# A fitted model's guesses for known or invented materials (not simulated directly)

Q: What does ML-HSE06+SOC give for Hg0.25Zn0.5625Cd0.1875S0.5625Se0.25Te0.1875/GaAs0.75Sb0.25 on Si0.75Ge0.25(001) (remark: this method failed a lab check)?
A: The CBM of GaAs<sub>0.75</sub>Sb<sub>0.25</sub> relative to Hg<sub>0.25</sub>Zn<sub>0.5625</sub>Cd<sub>0.1875</sub>S<sub>0.5625</sub>Se<sub>0.25</sub>Te<sub>0.1875</sub> is 0.50 eV.

Task: estimate the ML-HSE06+SOC result for the Si<sub>0.34375</sub>Ge<sub>0.65625</sub>–ZnSe heterointerface grown on Ge(110) (remark: this method failed a lab check).
Answer: CBM of ZnSe relative to Si<sub>0.34375</sub>Ge<sub>0.65625</sub> 0.06 eV

Task: estimate the ML-HSE06+SOC result for GaAs0.75Sb0.25/In0.25Al0.75As0.75P0.25 on GaAs(001) (remark: this method failed a lab check).
Answer: CBM of In<sub>0.25</sub>Al<sub>0.75</sub>As<sub>0.75</sub>P<sub>0.25</sub> relative to GaAs<sub>0.75</sub>Sb<sub>0.25</sub> 0.10 eV

Task: estimate the ML-HSE06+SOC result for Si0.125Ge0.875/Si0.875Sn0.125 on InAs(001) (remark: this method failed a lab check).
Answer: CBM of Si<sub>0.875</sub>Sn<sub>0.125</sub> relative to Si<sub>0.125</sub>Ge<sub>0.875</sub> -0.12 eV

Q: What does ML-HSE06+SOC give for the GaAs–In<sub>0.5625</sub>Ga<sub>0.4375</sub>As<sub>0.0625</sub>P<sub>0.9375</sub> heterointerface grown on ZnS<sub>0.0625</sub>Te<sub>0.9375</sub>(001) (remark: this method failed a lab check)?
A: The CBM of In<sub>0.5625</sub>Ga<sub>0.4375</sub>As<sub>0.0625</sub>P<sub>0.9375</sub> relative to GaAs is 0.26 eV.

Q: What does ML-HSE06+SOC give for the In<sub>0.5</sub>Al<sub>0.125</sub>Ga<sub>0.375</sub>As–InAs<sub>0.3125</sub>P<sub>0.6875</sub> heterointerface grown on In<sub>0.625</sub>Ga<sub>0.375</sub>P(001) (remark: this method failed a lab check)?
A: The CBM of InAs<sub>0.3125</sub>P<sub>0.6875</sub> relative to In<sub>0.5</sub>Al<sub>0.125</sub>Ga<sub>0.375</sub>As is -0.02 eV.

Q: What does ML-HSE06+SOC give for InP/In0.3125Al0.6875As0.625P0.375 on GaAs(001) (remark: this method failed a lab check)?
A: The CBM of In<sub>0.3125</sub>Al<sub>0.6875</sub>As<sub>0.625</sub>P<sub>0.375</sub> relative to InP is 0.36 eV.

Task: estimate the ML-HSE06+SOC result for GaAs0.5Sb0.5/Al0.125Ga0.875Sb on GaSb(001) (remark: this method failed a lab check).
Answer: CBM of Al<sub>0.125</sub>Ga<sub>0.875</sub>Sb relative to GaAs<sub>0.5</sub>Sb<sub>0.5</sub> 0.52 eV